Predictions of a model fitted to DFT for real and hypothetical materials.

We ran ML-r2SCAN meta-GGA on hexagonal Pd$_2$GeSb (P-6m2) and found that its ΔH$_f$ is -0.37 eV/atom.
When cubic CaLa$_3$Bi$_4$ (Pm-3m) is calculated with ML-r2SCAN+rVV10, the ΔH$_f$ is -1.15 eV/atom.